Tl2CaU2O7 in I4/mmm, #139 | ML-r²SCAN+U | effective mass of electrons 3.7 m0
Cs2LiAg3F12 in R-3m, #166 | ML-r²SCAN | mh* 7.3 m0
LiCa2Co3O6 in P2/c, #13 | ML-r²SCAN (remark: without LO-TO splitting) | highest Γ-point phonon frequency 608 1/cm
Ag3Sn/AlN(000-1) metal-semiconductor junction | ML-r²SCAN with HSE06 band edges (remark: this method failed a lab check) | Schottky barrier Φn 3.72 eV
LuNi7O12 in Im-3, #204 | ML-HSE06 | estimated energy gap 0.00 eV
CaZrSb2 in P-3m1, #164, (11-20) surface | ML-r²SCAN | E_vac − EF 4.06 eV
AgSnPbN3 in Cccm, #66 | ML-r²SCAN+rVV10 | shear modulus 34.7 GPa
ZrPdPb in F-43m, #216, Tl atom occupying a Pb lattice site (Tl_Pb) | ML-r²SCAN with HSE06 band edges (remark: further charges may be stable) | transition level ε(0/-1) measured from the VBM 0.00 eV